Estimated by a model fitted to DFT

Compound, Theory, Remark, Work of separation W_sep [J/m2]
trigonal Ta2C(10-10)/cubic LuRh2(110) interface, ML-estimated r²SCAN+rVV10, -, 5.15
cubic FeNi3(111)/cubic LuPd(111) interface, ML-estimated r²SCAN+rVV10, -, 3.4
rhombohedral BaNiF6(11-20)/hexagonal BeO(11-20) interface, ML-estimated r²SCAN+rVV10, -, 0.54
Fd-3m LuRh2(100) on P42/mnm IrO2(100), ML-estimated r²SCAN+rVV10, -, 4.77
C2/m HgCdO2(100) on R-3m Bi2Se3(0001), ML-estimated r²SCAN+rVV10, -, 0.43
cubic Co2FeGa(100)/orthorhombic Ga(111) interface, ML-estimated r²SCAN+rVV10, -, 3.33
Cmc21 Sr2Nb2O7(010) on R-3m NaHF2(01-12), ML-estimated r²SCAN+rVV10, -, 0.55
cubic SrTl(110)/cubic Cu(110) interface, ML-estimated r²SCAN+rVV10, -, 2.07
orthorhombic TaNi3(001)/orthorhombic BaBr2(001) interface, ML-estimated r²SCAN+rVV10, this method failed a lab check: work of separation, 0.86
cubic SrTl(100)/orthorhombic PbZrO3(001) interface, ML-estimated r²SCAN+rVV10, this method failed a lab check: work of separation, 2.05
Im-3m W(110) on Pm-3m TlBr(110), ML-estimated r²SCAN+rVV10, this method failed a lab check: work of separation, 1.13
tetragonal Pd4Se(100)/monoclinic CuAl(001) interface, ML-estimated r²SCAN+rVV10, -, 4.2
tetragonal Ba2HfS4(001)/tetragonal BaWO4(001) interface, ML-estimated r²SCAN+rVV10, -, 0.52
hexagonal Pd2Si(11-21)/tetragonal Hf3Te2(001) interface, ML-estimated r²SCAN+rVV10, -, 0.75
cubic Li(111)/cubic YSe(100) interface, ML-estimated r²SCAN+rVV10, -, 0.71
monoclinic Pt5Se4(001)/cubic Cu3TaSe4(110) interface, ML-estimated r²SCAN+rVV10, this method failed a lab check: work of separation, 0.72
cubic LaMg2(100)/rhombohedral RbNdS2(10-14) interface, ML-estimated r²SCAN+rVV10, this method failed a lab check: work of separation, 0.88
Pm-3m CoAl(111) on P6/mmm YCu5(10-10), ML-estimated r²SCAN+rVV10, -, 3.47
Ti(0001) on top of TiC(110), ML-estimated r²SCAN+rVV10, "this method has passed no lab check, and failed one on pairs that react", 5.69
F-43m ZnTe(100) on I4/mmm Sr2TiO4(001), ML-estimated r²SCAN+rVV10, -, 0.68
cubic HgPo(100)/cubic TmIn3(110) interface, ML-estimated r²SCAN+rVV10, -, 1.57
CuZn(110) on SrVO3(110) (cubic perovskite structure), ML-estimated r²SCAN+rVV10, "this method has passed no lab check, and failed one on pairs that react", 0.91
rhombohedral Ni3Se2(01-12)/cubic K2Te(110) interface, ML-estimated r²SCAN+rVV10, this method failed a lab check: work of separation, 0.47
hexagonal CdS(10-10)/hexagonal AlN(10-10) interface, ML-estimated r²SCAN+rVV10, -, 1.01
orthorhombic Bi2TeO6(010)/tetragonal BaSrTi2O6(110) [perovskite (100)] interface, ML-estimated r²SCAN+rVV10, -, 1.61
SnSe(100) (Pnma)/cubic YNiSb(110) interface, ML-estimated r²SCAN+rVV10, -, 1.11
cubic YH2(111)/cubic BP(110) interface, ML-estimated r²SCAN+rVV10, this method failed a lab check: work of separation, 1.88
Pm-3m TbMg(100) on P63/mmc Nb2GaC(0001), ML-estimated r²SCAN+rVV10, -, 3.3
tetragonal Pd4S(110)/cubic MgS(100) interface, ML-estimated r²SCAN+rVV10, this method failed a lab check: work of separation, 1.46
cubic TaN(100)/cubic BaSe(100) interface, ML-estimated r²SCAN+rVV10, this method failed a lab check: work of separation, 0.76
tetragonal Pa(110)/cubic LiBr(110) interface, ML-estimated r²SCAN+rVV10, this method failed a lab check: work of separation, 0.92
tetragonal CuAl2(101)/tetragonal TaRu(101) interface, ML-estimated r²SCAN+rVV10, -, 3.81